| crystal | symmetry | theory | remark | minimum lattice thermal conductivity [W/(m K)] |
|---|---|---|---|---|
| V4Mo3Cu | P4/mmm | ML-DFT (r2SCAN) | probably metallic, and in good metals electrons carry most of the heat | 1.12 |
| CaSc2O4 (calcium scandate) | R3m | ML-r2SCAN+U | - | 1.56 |
| SrPd2Al3 | P6/mmm | ML-DFT (r2SCAN) | probably metallic, and in good metals electrons carry most of the heat | 0.88 |
| TiW3Si4 | Pm | ML-DFT (r2SCAN) | probably metallic, and in good metals electrons carry most of the heat | 1.23 |
| Pt4Sn3 | I-43d | ML-DFT (r2SCAN) | probably metallic, and in good metals electrons carry most of the heat | 0.533 |
| Sr18Co28Sb3 | I4/mmm | ML-DFT (r2SCAN) | probably metallic, and in good metals electrons carry most of the heat | 0.549 |
| Ir3PtZnGa3 | P4mm | ML-DFT (r2SCAN) | probably metallic, and in good metals electrons carry most of the heat | 0.826 |
| LaZn2Au | P4/mmm | ML-DFT (r2SCAN) | probably metallic, and in good metals electrons carry most of the heat | 0.460 |